Surrogate-model predictions

Im-3m Mo(100) on Fm-3m Ni(111) by ML-estimated r2SCAN+rVV10 => separation work 4.92 J m⁻²
Im-3m Li (110) on top of R-3m AgScO₂ (01-12) by ML-estimated r2SCAN+rVV10 (remark: this method failed a lab check: work of separation) => separation work 1.59 J m⁻²